Surrogate-model predictions

We ran ML-predicted r2SCAN+rVV10 on hexagonal Pd₂Si(0001) deposited on hexagonal Tb(0001) and found that its ideal work of separation (W_sep) is 3.7 J/m2. When Cmcm LaRh(001) on Pm-3n V3Ge(111) is calculated with ML-predicted r2SCAN+rVV10, the ideal work of separation (W_sep) is 3.2 J/m2. We ran ML-predicted r2SCAN+rVV10 on Im-3m Nb(100) on Pm-3m VIr3(100) and found that its ideal work of separation (W_sep) is 5.3 J/m2. We ran ML-predicted r2SCAN+rVV10 on cubic LaPt₂(100) deposited on orthorhombic LaRh(010) and found that its ideal work of separation (W_sep) is 2 J/m2.